{"compound": "Rb2NaMnF6", "space_group": "C2/m, monoclinic", "method": "ML-r2SCAN+U and HSE06", "static dielectric constant ε_0": 6.40}
{"compound": "Ni(Zn) alloy at 800 K", "method": "ML-r²SCAN", "Gibbs free energy of grain boundary segregation [eV]": -0.17}
{"compound": "Sc2Pt2Ga(121) slab", "space_group": "Immm, orthorhombic", "method": "ML-r²SCAN", "E_surf [J m⁻²]": 1.37}
{"compound": "AcSF", "space_group": "P-3", "system": "F and S on each other's sites, charge: 0", "method": "ML-r²SCAN", "defect formation energy E_form of a closely spaced antisite pair [eV]": 2.13}
{"compound": "Rb2Na2GdAg2BiBr12", "space_group": "Pmm2, orthorhombic", "method": "ML-HSE06", "estimated band-gap energy [eV]": 3.31}
{"compound": "Cu4MnO5", "space_group": "P3m1, trigonal", "system": "at 300 K", "method": "ML-r2SCAN+U", "κ_lat without phonon-isotope scattering [W/m-K]": 11.8}
{"compound": "NiW–amorphous HfO2 interface", "method": "ML-r²SCAN", "remark": "a learned potential made the glass", "W_sep (unrelaxed) [J m⁻²]": 2.43}
{"compound": "Ca7Sr4Sb4Te5", "space_group": "P-3m1, trigonal", "system": "neutral vacant Te site (VTe), Te-rich", "method": "ML-r2SCAN+rVV10", "defect formation enthalpy ΔH_f [eV]": 4.68}
{"compound": "amorphous Ta33Zr27Ni22Nb18 oxide", "method": "ML-r2SCAN+rVV10", "remark": "a learned potential made the glass", "Young's modulus of elasticity [GPa]": 102}
{"compound": "a-SnO2-MgO-In2O3 (29.2 mol% MgO and 12.4 mol% In2O3, balance SnO2)", "method": "ML-r2SCAN+rVV10", "remark": "a learned potential made the glass", "mass density [g/cm3]": 6.03}
{"compound": "amorphous Cu36Si25B24Zr15 oxide", "method": "ML-r2SCAN+rVV10", "remark": "a learned potential made the glass", "Young's modulus of elasticity [GPa]": 69}
{"compound": "Rh(Mn) alloy at 400 K", "method": "ML-r²SCAN", "Gibbs free energy of grain boundary segregation [eV]": -0.14}
{"compound": "Ba3BiIr2O9", "space_group": "C2/c", "system": "(111) surface, from the bulk band edges", "method": "ML-r²SCAN", "valence band maximum below the vacuum level [eV]": 3.49}
{"compound": "amorphous Si35Sn32In21Ga12 oxide", "method": "ML-r²SCAN", "remark": "a learned potential made the glass", "low-frequency dielectric constant": 10.1}
{"compound": "tetragonal Sn (110) covered by hexagonal ScTe (10-11)", "method": "ML-r2SCAN+rVV10", "remark": "this method failed a lab check", "interfacial work of separation [J m⁻²]": 1.53}
{"compound": "Y5Rh4Ga", "space_group": "P4/mmm, tetragonal", "system": "neutral vacant Ga site (VGa), Ga-rich", "method": "ML-r²SCAN", "defect formation enthalpy ΔH_f [eV]": 1.31}
{"compound": "KAlH4", "space_group": "Pnma", "method": "ML-HSE06", "estimated band-gap energy [eV]": 6.34}
{"compound": "Cu(001) on V2C(110) (ζ-Fe2N structure)", "method": "ML-r2SCAN+rVV10", "remark": "this method failed a lab check", "interfacial work of separation [J m⁻²]": 3.55}
{"compound": "ZrN (100) contact to monolayer ZrS3", "method": "ML-r2SCAN+rVV10", "W_ad (unrelaxed) [J m⁻²]": 2.98}
{"compound": "a-Ge31S15Sb12Se42", "method": "an ML model of a learned potential", "mass density [g/cm3]": 4.37}
{"compound": "Al0.5Ga0.5As0.75Sb0.25/InAsP (P content 37.5%) on In0.25Ga0.75As(110)", "method": "ML-HSE06 + spin-orbit coupling", "remark": "this method failed a lab check", "VBM of the first layer relative to the second layer [eV]": -0.07}
{"compound": "Sn3Be–amorphous ZrO2 interface, interfacial oxygen 7 nm⁻²", "method": "ML-r²SCAN", "remark": "a learned potential made the glass; this method failed a lab check", "effective work function (EWF) [eV]": 4.31}
{"compound": "TiO2-terminated BaTiO3 (001) (cubic perovskite type) with a CoAl (110) overlayer", "method": "ML-r2SCAN+rVV10 with HSE06 band edges", "n-SBH [eV]": 0.03}
{"compound": "amorphous SiO2/HfO2 stack with an oxide layer whose cations are 75% gallium and 25% vanadium", "method": "ML-r²SCAN", "remark": "a learned potential made the glass; this method failed a lab check; the HfO2 is largely crystalline", "shift in threshold voltage [V]": 0.076}
{"compound": "AgLi2NbSe4", "space_group": "P-42m, tetragonal", "method": "ML-r2SCAN+rVV10", "remark": "without LO-TO splitting", "top zone-centre optical mode [1/cm]": 378}
{"compound": "ordered inverse spinel Mg2TiO4", "system": "vacant Ti site (VTi)", "method": "ML-r2SCAN with HSE06 band edges", "remark": "further charges may be stable", "(+/0) CTL above the VBM [eV]": 1.46}
{"compound": "amorphous Hf91Y9 oxide", "method": "ML-r2SCAN+rVV10", "remark": "a learned potential made the glass", "Young's modulus of elasticity [GPa]": 148}
{"compound": "amorphous Si63Al37 oxide", "method": "ML-HSE06", "remark": "a learned potential made the glass", "estimated band gap E_g including band-tail states [eV]": 5.86}
{"compound": "BaTiSi2O7", "space_group": "P21/c, monoclinic", "system": "at 300 K", "method": "ML-r²SCAN", "κ_lat without phonon-isotope scattering [W/m-K]": 3.5}
{"compound": "ScGa(LaO3)2", "space_group": "R-3", "method": "ML-r²SCAN", "shear modulus G [GPa]": 79}
{"compound": "ZrS", "space_group": "Fm-3m, cubic", "system": "paired S-on-Zr and Zr-on-S antisites, charge: 0", "method": "ML-r²SCAN", "defect formation energy E_form of a closely spaced antisite pair [eV]": 5.73}
{"compound": "Si (110)–Er5Si3 interface", "method": "ML-r²SCAN", "interfacial energy γ [J m⁻²]": 0.62}